Surrogate-model predictions for possibly hypothetical materials (not simulated directly).

ML-DFT (r2SCAN) predicts that a (100) slab of Ni1 Pd3 Ru3 in Pnma has a F adsorption energy (r2SCAN) of -0.03 eV. ML-DFT (r2SCAN) gives Ba6 N1 P3 in R3̄c a r2SCAN high-frequency relative permittivity of 7.34.